Neural-network predictions for possibly hypothetical materials (not first-principles results):

compound; symmetry; method; result
Rb2LiLuSb2; P1; ML-r²SCAN+rVV10; hole effective mass m_h* 0.98 m0
NaPbBiO3; P1; ML-r²SCAN+rVV10; hole effective mass m_h* 1.86 m0
K12Al2GeBr18Cl2; P2/m; ML-r²SCAN+rVV10; hole effective mass m_h* 13.5 m0
Li2PbO6H6; P2_1/c; ML-r²SCAN; hole effective mass m_h* 6.2 m0
Mn2CoMg2LiO8; P4_32_12; ML-r²SCAN+U; hole effective mass m_h* 9.4 m0
BiCoSe; P213; ML-r²SCAN; hole effective mass m_h* 0.56 m0
GaLi8Na3Ge11O29; C2/m; ML-r²SCAN; hole effective mass m_h* 5.1 m0
GaSr2O3Br; P4/nmm; ML-r²SCAN; hole effective mass m_h* 1.27 m0
GaSrKF6; P2; ML-r²SCAN; hole effective mass m_h* 24.3 m0
Ir2BaF12; P-1; ML-r²SCAN+rVV10; hole effective mass m_h* 30.7 m0
Pb3Ca5C2O15; Pca2_1; ML-r²SCAN; hole effective mass m_h* 5.2 m0
SbKrF7; P2_1/c; ML-r²SCAN; hole effective mass m_h* 25.9 m0
La3NSe3; Pnma; ML-r²SCAN+rVV10; hole effective mass m_h* 1.55 m0
Sn12H12CdO6; C2/c; ML-r²SCAN+rVV10; hole effective mass m_h* 1.32 m0
La2MnNa2O6; C2/m; ML-r²SCAN; hole effective mass m_h* 4.6 m0
La3TlS6; Cmc21; ML-r²SCAN+rVV10; hole effective mass m_h* 1.71 m0
C16H6CoN10; P2_1/c; ML-r²SCAN+rVV10; hole effective mass m_h* 10.9 m0
RuNdBa2O6; P-1; ML-r²SCAN; hole effective mass m_h* 3.9 m0
Ni2InAsO6; C2/c; ML-r²SCAN; hole effective mass m_h* 6.6 m0
LuNa2GeSe2S2; P-1; ML-r²SCAN+rVV10; hole effective mass m_h* 1.18 m0
Cu2SeN2F2; C2/m; ML-r²SCAN; hole effective mass m_h* 2.30 m0
LiNa3Rb2B2N4; P-1; ML-r²SCAN; hole effective mass m_h* 5.1 m0
RhHgRbF6; P312; ML-r²SCAN; hole effective mass m_h* 29.3 m0
Cs4SiI3; I-43m; ML-r²SCAN; hole effective mass m_h* 8.6 m0
Ru2Cs3F9; P-3m1; ML-r²SCAN; hole effective mass m_h* 37 m0
C12H8Eu2N4O14; C2/c; ML-r²SCAN+rVV10; hole effective mass m_h* 10.3 m0
KLaSiTe4; P21; ML-r²SCAN+rVV10; hole effective mass m_h* 0.66 m0
Pb16Os2Ti3Br6O26; Immm; ML-r²SCAN+rVV10; hole effective mass m_h* 6.9 m0
CaNiMo4O8; Cm; ML-r²SCAN+U; hole effective mass m_h* 6.6 m0
VBe3PrO10; P1; ML-r²SCAN, averaged at 300 K, over all directions; direction-averaged hole mass 6.6 m0
zinc silicon diphosphide (ZnSiP2); Pc; ML-HSE06 with spin-orbit coupling where it matters, averaged at 300 K, over all directions; HSE06 mean hole effective mass m_h* 0.49 m0
Al2KSbO6; C2/m; ML-r²SCAN; hole effective mass m_h* 3.5 m0